Estimates for ideal, clean interfaces

TiSi2(111) [Fddd] grown on rhombohedral RbTmS2(10-14) | ML-r2SCAN+rVV10 (remark: this method failed a lab check: work of separation) | separation work 0.7 J/m²
cubic SrTl(110) grown on cubic BeSe(110) | ML-r2SCAN+rVV10 (remark: this method failed a lab check: work of separation) | separation work 0.7 J/m²
cubic LiBr(110) grown on orthorhombic Rb2Se3(010) | ML-r2SCAN+rVV10 | separation work 0.3 J/m²
rhombohedral Ga2O3(10-11) grown on orthorhombic GeF2(101) | ML-r2SCAN+rVV10 | separation work 1.3 J/m²
P63/mmc PdTe(10-10) on Im-3m Cr(100) | ML-r2SCAN+rVV10 | separation work 2.5 J/m²
bcc Na(100) grown on fcc Al(110) | ML-r2SCAN+rVV10 | separation work 1 J/m²
cubic MgAu(110) grown on rutile RuO2(100) | ML-r2SCAN+rVV10 | separation work 2.5 J/m²
Y(0001)/V2C(110) (ζ-Fe2N structure) stack | ML-r2SCAN+rVV10 (remark: this method has passed no lab check, and failed one on pairs that react) | ideal work of separation (W_sep) 3.2 J/m²
P63/mmc Cd(10-11) on P63mc InN(11-20) | ML-r2SCAN+rVV10 (remark: this method failed a lab check: work of separation) | separation work 1.5 J/m²
pyrochlore Bi2Ru2O7(100) grown on cubic TmAu(110) | ML-r2SCAN+rVV10 | separation work 3.6 J/m²
bcc K(110) grown on pyrochlore Bi2Ru2O7(110) | ML-r2SCAN+rVV10 | separation work 1.5 J/m²
P21/c LaVO4(010) on I-42d CdGeAs2(110) | ML-r2SCAN+rVV10 | separation work 0.7 J/m²
orthorhombic BaCl2(100) grown on monoclinic TiS3(001) | ML-r2SCAN+rVV10 | separation work 0.2 J/m²
trigonal SrMg2N2(0001) grown on cubic GeTe(100) | ML-r2SCAN+rVV10 | separation work 0.9 J/m²
Cmcm ScGe(001) on Pm-3m TiRe(100) | ML-r2SCAN+rVV10 | separation work 3.8 J/m²
hexagonal NiAs(10-10) grown on TiSi2-type RuAl2(001) | ML-r2SCAN+rVV10 (remark: this method failed a lab check: work of separation) | separation work 2.1 J/m²
cubic C(110) grown on cubic MgS(100) | ML-r2SCAN+rVV10 | separation work 0.6 J/m²
P-62m Yb3Si5(10-11) on Fm-3m LiCl(100) | ML-r2SCAN+rVV10 (remark: this method failed a lab check: work of separation) | separation work 0.5 J/m²
orthorhombic PtSi(101) grown on trigonal ZrTe2(0001) | ML-r2SCAN+rVV10 | separation work 0.7 J/m²
hexagonal V2AlC(0001) grown on hexagonal ZnS(0001)A | ML-r2SCAN+rVV10 (remark: this method failed a lab check: work of separation) | separation work 2.1 J/m²
Sc(0001)/KTaO3(110) (cubic perovskite structure) stack | ML-r2SCAN+rVV10 (remark: this method failed a lab check: a work of adhesion's change between two substrates) | ideal work of separation (W_sep) 2.4 J/m²
monoclinic Ir4Si5(10-1) grown on hexagonal Dy(0001) | ML-r2SCAN+rVV10 | separation work 3.9 J/m²
P42/mnm ZnF2(100) on P42/mnm MgF2(100) | ML-r2SCAN+rVV10 | separation work 1.8 J/m²
cubic Ir3Ge7(100) grown on cubic LaP(100) | ML-r2SCAN+rVV10 (remark: this method failed a lab check: work of separation) | separation work 1.6 J/m²